Estimates, from a fitted model

ML-estimated linear thermal expansivity [ppm/°C]
Ce₃O | 12.3
KLu(SiO₃)₂ | 9.7
Mo₀.₇₆V₀.₂₄ | 6.2
V₂TeO₆ | 11.4
Lu₀.₂Gd₀.₈BO₃ | 7.1
CaBi₂TeMo₃O₁₅ | 11.5
TiAuIn | 10.6
Ti₃Sn₀.₄Ge₀.₆C₂ | 9.0
Ni₂S₄Si | 13.4
S₀.₉O₀.₁ | 27.9
CuLiS | 19.5
zircon-type TiSiO₄ | 5.3
KFe₂P₂ | 20.4
Bi₁.₁₃As₂.₈₇ | 12.8
ZnS₀.₀₂Se₀.₉₈ | 7.9
MgZrF₆ | -1.1
W₁.₈Mo₀.₂P₂O₉ | 5.5
Ti₀.₈₅Y₀.₁₅O₂ (P4₂/mnm) | 8.0
HoGa₆ | 17.0
Te2P2O7 | 13.3
Mn₂CrIr₅B₂ | 9.2
Co₃S₂P₂O₁₄ | 10.8
KTi₂N₄ | 13.9
SrFe₂(GeO₄)₂ | 6.9